Learned estimates of DFT results for real and hypothetical materials (not simulated directly):

Compound & Space group & Case & Functional & Remark & Result \\
\hline
SrRh$_{4}$Bi$_{12}$ & Im-3, No. 204 & - & ML-r2SCAN+rVV10 & - & atomisation energy per atom 3.55 eV per atom \\
SrLaAgTe2Se & Cmcm & - & ML-r2SCAN+rVV10 & - & second-order elastic constant C$_{66}$ 30.2 GPa \\
KCuO$_{2}$ (010) [Cmcm] grown on Li$_{2}$Se (111) [Fm-3m], fit 4 & - & - & ML-r2SCAN+rVV10 & - & interface dipole potential -1.73 eV \\
KNaSi4Ag6Au6 & P4/mmm & - & ML-r2SCAN & - & net magnetization 0.000 μB per atom \\
LaSc$_{7}$ & Fm-3m, No. 225 & - & ML-r2SCAN & - & second-order elastic constant C$_{44}$ 39.6 GPa \\
CsCu$_{2}$HfBr$_{8}$ & P-1, No. 2 & - & ML-r2SCAN+rVV10 & - & ΔH$_{f}$ (incl. SOC) -1.17 eV per atom \\
ordered Mg$_{0.25}$Zn$_{0.75}$Se & P-43m, No. 215 & $\mathrm{Al_{Zn}}$ & ML-r2SCAN with HSE06 band edges & further charges may be stable & (+/0) charge transition level below the CBM 0.01 eV \\
K6Nb2Si3Ge6BiO27 & C2/c & - & ML-r2SCAN & - & zero-point energy correction 70.6 meV/atom \\